These notes report only estimates from a machine-learned model of what the named methods would give, not calculations or measurements. Some random noise has been added.

Here the pair stabilization energy (energy saved by combining two neutral defects into a neutral complex) for a complex of Pt substituting for Ge and a single Co atom replacing Ge at nearest-neighbour separation in SiGe, ordered as zinc blende (the real alloy is random) is given by ML-HSE06 as 0.3 eV.
The ML-HSE06 data give the pair dissociation energy (energy needed to split the neutral pair into isolated neutral defects) for Ag occupying one Ge site paired with one Al atom in an interstitial position at nearest-neighbour distance in germanium as 2.6 eV.
For the nearest-neighbour configuration of a substitutional Se atom and substitutional Fe in silicon (remark: all defects neutral), the ML-HSE06 pair binding energy is 2.2 eV.
In the ML-HSE06 description of the Ge vacancy and the O_Si substitutional defect on neighbouring sites in SiGe (F-43m), the pairing energy (isolated neutral defects minus neutral pair, positive if bound) is 1.14 eV.
ML-HSE06 neutral-interstitial binding energy for an interstitial Hf atom trapped by the vacancy-centred Sb3V cluster in Si: 1.94 eV.
ML-HSE06 | one Fe atom in an interstitial position added to the Se2V complex in Si | attachment energy (one extra neutral interstitial joining a neutral cluster, positive if bound) | 2.2 eV
Within the ML-HSE06 approximation, the pair binding energy (energy of the isolated neutral defects minus that of the neutral pair) for interstitial W and the W_i defect in adjacent positions in the SiGe, ordered as zinc blende (the real alloy is random) lattice takes the value about 0.8 eV.
ML-HSE06 puts the binding energy (energy released when two neutral defects form a neutral pair) for the Mg-on-Ge substitution in the first coordination shell of an interstitial F atom in germanium at 1.97 eV.
ML-HSE06 puts the trap binding energy (last interstitial only, all species neutral, positive if trapped) for F at an interstitial site trapped by a dopant-vacancy complex of composition Zn3V in Si at about 3.42 eV.
Evaluating the stepwise interstitial binding energy for the Na_i defect held at the vacancy-dopant cluster CV in germanium (remark: all defects neutral) with ML-HSE06 gives 2.7 eV.
ML-HSE06 | Fe at an interstitial site next to the Al interstitial in Ge | neutral-pair binding energy (positive when the pair is more stable than its separate neutral parts) | 2.1 eV
